Machine-learning estimates, not calculations

crystal, functional, ideal work of separation (W_sep) [J/m2]
tetragonal lanthanum oxytelluride (103) grown on cubic sodium iodide (110), ML-r²SCAN+rVV10, 0.42
cubic cobalt aluminide (111) grown on tungsten(110) [Im-3m], ML-r²SCAN+rVV10, 5.13
trigonal tin disulfide (0001) grown on rhombohedral rubidium iodate (11-20), ML-r²SCAN+rVV10, 0.24
trigonal bismuth phosphate (10-10) grown on tetragonal hafnium oxide (101), ML-r²SCAN+rVV10, 1.35
cubic trimolybdenum silicide (111) grown on tetragonal molybdenum disilicide (110), ML-r²SCAN+rVV10, 4.09
Pm-3m TbHg(110) on P4/mmm FeNi(001), ML-r²SCAN+rVV10, 3.11
cubic TiW(100) [bcc (100)] grown on cubic Mo3Ge(100), ML-r²SCAN+rVV10, 4.6
orthorhombic SrGa2Te4(110) grown on hexagonal InGaO3(10-10), ML-r²SCAN+rVV10, 1.09
"cubic NdMg2(111) grown on cubic iron(II,III) oxide (111)", ML-r²SCAN+rVV10, 3.4
cubic TiW(111) [bcc (111)] grown on cubic AuZn(111), ML-r²SCAN+rVV10, 4.27
I41md NbAs(103) on C2/m CoGe(001), ML-r²SCAN+rVV10, 2.74
hexagonal yttrium diboride (10-11) grown on hexagonal nickel antimonide (0001), ML-r²SCAN+rVV10, 3.35